Task: estimate the ML-r2SCAN result for VYO₄ (P2₁/c).
Answer: mh 5 m_0

Task: estimate the ML-r2SCAN result for HfO₂ with a MoZr metal gate (remark: a learned potential made the glass; this method failed a lab check).
Answer: gate electrode EWF 3.6 eV

Task: estimate the ML-r²SCAN+rVV10 result for Al₂RhMn (P4/mmm).
Answer: predicted band gap Eg 0.0 eV

Q: What does ML-r2SCAN give for SnZn₁₂Sc₂Hf₆ (P4/mmm)?
A: The ωp is 2.9 eV.

Task: estimate the ML-r2SCAN result for silicon zirconium oxynitride glass (Zr/(Si+Zr) = 0.38, N/(N+O) = 0.75) (remark: a learned potential made the glass).
Answer: static relative permittivity 15

Task: estimate the ML-HSE06 result for SnIF (Pmn2₁).
Answer: electronic part of the relative permittivity (εel) 4.9

Q: What does ML-r²SCAN+rVV10 give for Co(0001) on SrO-ended SrTiO3(001) (cubic perovskite structure) (remark: this method failed a lab check)?
A: The separation work is 1.0 J/m².

Task: estimate the ML-r²SCAN+rVV10 with HSE06 band edges result for a fcc Au(111) contact to rhombohedral CaCN₂(011̄2) (remark: this method failed a lab check).
Answer: barrier height ΦBn 3.4 eV